# Machine-learning estimates for possibly hypothetical materials (not calculations)

Zr2BS [R-3m, no. 166] | ML-r²SCAN+rVV10 | incompressibility K 144 GPa
Ca4MgAu [P-3, no. 147] | ML-r²SCAN | incompressibility K 26 GPa
Sr2PdAs2 [C2/m, no. 12] | ML-r²SCAN | incompressibility K 55 GPa
Li4MnSb2Se7 [Cc, no. 9] | ML-r²SCAN+rVV10 | incompressibility K 29 GPa
Y2ScRhIn3Ge2 [Amm2, no. 38] | ML-r²SCAN | incompressibility K 90 GPa
Cu11ZnGa4 [Cmm2] | ML-r²SCAN | incompressibility K 144 GPa
Sc6SnSb2P3 [C2/m, no. 12] | ML-r²SCAN | incompressibility K 80 GPa
Sr6Te5S [C2/m, no. 12] | ML-r²SCAN+rVV10 | incompressibility K 38 GPa
MgNi2Si2 [I4/mmm, no. 139] | ML-r²SCAN | incompressibility K 131 GPa
MgAgAl [Amm2, no. 38] | ML-r²SCAN | incompressibility K 77 GPa
Bi3AlO6 [Cmc2_1, no. 36] | ML-r²SCAN | incompressibility K 75 GPa
ScPd6Ga [Cmmm, no. 65] | ML-r²SCAN | incompressibility K 161 GPa
MgVSbO6 [P-31c, no. 163] | ML-r²SCAN | incompressibility K 124 GPa
AgAuZnAl [F-43m, no. 216] | ML-r²SCAN | incompressibility K 126 GPa
Y2N7 [R-3m, no. 166] | ML-r²SCAN | incompressibility K 78 GPa
Li3Bi3GeS8 [R-3m, no. 166] | ML-r²SCAN | incompressibility K 42 GPa
YbAuGa [Pnma, no. 62] | ML-r²SCAN | incompressibility K 80 GPa
LiSb2Se3 [Immm, no. 71] | ML-r²SCAN+rVV10 | incompressibility K 49 GPa
SrMg11Al [C2/m, no. 12] | ML-r²SCAN | incompressibility K 38 GPa
MgVSiO4 [P4_122, no. 91] | ML-r²SCAN+U | incompressibility K 199 GPa
Fe2CoGa2B2 [Cmmm, no. 65] | ML-r²SCAN | incompressibility K 187 GPa
Ru2ZnAs [Cmcm, no. 63] | ML-r²SCAN | incompressibility K 194 GPa
SrMg9Ir2 [I4_1/amd, no. 141] | ML-r²SCAN | incompressibility K 54 GPa
In3AlSb4 [P-43m, no. 215] | ML-r²SCAN+rVV10 | incompressibility K 48 GPa
C3H3FOSe2 [P21/c] | ML-r²SCAN+rVV10 | incompressibility K 14 GPa
Sc5Ag4Zn [P4/mmm, no. 123] | ML-r²SCAN | incompressibility K 88 GPa
K4PdAs2S8 [P-1, no. 2] | ML-r²SCAN+rVV10 | incompressibility K 19 GPa
PdCuSi2 [P4/mmm, no. 123] | ML-r²SCAN | incompressibility K 149 GPa
Ho12MgPt7 [P4/mbm, no. 127] | ML-r²SCAN | incompressibility K 80 GPa
W3Pt2Te3 [P-62m, no. 189] | ML-r²SCAN | incompressibility K 54 GPa
CaMgPb [Pnma, no. 62] | ML-r²SCAN | incompressibility K 40 GPa
Ca3La [R-3m, no. 166] | ML-r²SCAN | incompressibility K 18 GPa